- Pnma NiSi(001) on Pm-3m SrZrO3(110): ML-r2SCAN+rVV10 (remark: this method failed a lab check) work of separation 1.81 J/m2